Rough figures, taken from calculations and perturbed at random

approximate hybrid DFT (HSE06) gives the V(Zr)–Hᵢ center in zircon (ZrSiO₄) (remark: the host may rearrange around v_Zr–H_i(+2); a lower state of v_Zr–H_i(+2) may be missing; the host may rearrange around v_Zr(+1); a lower state of v_Zr(+1) may be missing) a binding energy (positive if they attract) (v_Zr(+1) + H_i(+1) → v_Zr–H_i(+2)) of 1.67 eV.
approximate hybrid DFT (HSE06) predicts that C on B's site next to a vacancy of B in BN (F-43m) has a binding energy (positive if they attract) (Fermi level at mid-gap) of 1.8 eV.
approximate hybrid DFT (HSE06) gives the V(O)–V(O) center in cubic scandium oxide a binding energy (positive if they attract) (v_O(0) + v_O(0) → v_O–v_O(0)) of 0.04 eV.
approximate hybrid DFT (HSE06) gives Al on Zn's site next to a vacancy of O in InGaZnO4 (P2/m) (an ordered alloy) a binding energy (positive if they attract) (Fermi level at mid-gap) of -1.15 eV.
approximate hybrid DFT (HSE06) predicts that the Al(Hf)–Mg(Hf) center in monoclinic hafnium oxide (P2₁/c, #14) (remark: the host may rearrange around Al_Hf–Mg_Hf(0)) has a binding energy (positive if they attract) (between neutral defects) of 0.91 eV.
approximate hybrid DFT (HSE06) predicts that the Ga(Zr)–Ge(Zr) center in m-zirconia has a binding energy (positive if they attract) (Ga_Zr(0) + Ge_Zr(0) → Ga_Zr–Ge_Zr(0)) of 0.14 eV.
approximate hybrid DFT (HSE06) gives the As(N)–Zn(Ga) center in wurtzite gallium nitride (P6₃mc, #186) (remark: As_N–Zn_Ga can rearrange into a lower defect) a binding energy (positive if they attract) (As_N(0) + Zn_Ga(-1) → As_N–Zn_Ga(-1)) of 0.58 eV.
approximate hybrid DFT (HSE06) predicts that the C(As)–Ga(As) center in zinc-blende gallium arsenide has a binding energy (positive if they attract) (C_As(-1) + Ga_As(-1) → C_As–Ga_As(-2)) of -0.24 eV.
approximate hybrid DFT (HSE06) gives the Al(Si)–V(C) center in 4H-silicon carbide (P6₃mc, #186) a binding energy (positive if they attract) (Al_Si(-1) + v_C(-1) → Al_Si–v_C(-2)) of 0.18 eV.
approximate hybrid DFT (HSE06) gives the In(Sn)–Y(Sn) center in alpha-tin monoxide a binding energy (positive if they attract) (In_Sn(-1) + Y_Sn(+1) → In_Sn–Y_Sn(0)) of 0.41 eV.
approximate hybrid DFT (HSE06) predicts that the Sn(In)–V(Ga) center in CuAu-I ordered In₀.₅Ga₀.₅As (P4̄m2, #115) (ordered alloy structure) (remark: Sn_In–v_Ga can rearrange into a lower defect; v_Ga can rearrange into a lower defect) has a binding energy (positive if they attract) (between neutral defects) of 0.35 eV.
approximate hybrid DFT (HSE06) gives the Sn(Si)–Naᵢ center in c-silicon a binding energy (positive if they attract) (between neutral defects) of -0.09 eV.